crystal  space group  functional  remark  result
RhLiZr6  Fmmm  ML-DFT-r2SCAN  -  shear modulus 36 GPa
InSc2LiS4  R-3m  ML-DFT-r2SCAN  -  K_0 53 GPa
amorphous C58H42 (1.738 g/cm3)  -  ML-r2SCAN+rVV10  a learned potential made the glass  energy of formation ΔE_f 0.1 eV/atom
amorphous ZrO2–Nb2O5–La2O3 (90.7 mol% ZrO2, 6.6 mol% Nb2O5, 2.7 mol% La2O3)  -  ML-r2SCAN+rVV10  a learned potential made the glass  elastic modulus (E) 130 GPa
NdN  P63mc  ML-DFT-r2SCAN  -  clamped-ion dielectric permittivity ε(∞) 6.8
two-layer GeP2S6 slab  -  ML-r2SCAN+rVV10  this method failed a lab check  work of adhesion (W_ad) 0.26 J/m^2
Ag3Cu2Cr3Cl4F12  C2/m  ML-DFT-r2SCAN  -  formation energy from the elements -2.0 eV/atom
RuZn7Cd24O32(001) surface  Cm  ML-DFT-r2SCAN  -  surface energy per unit area 0.8 J/m^2